| Compound | Functional | Remark | Vth change [V] |
|---|---|---|---|
| a-SiO₂/(Lu,Yb)O_x/a-HfO₂ (Lu:Yb = 75:25 in the interlayer) | ML-r2SCAN | a learned potential made the glass; this method failed a lab check; the HfO2 is largely crystalline | -0.256 |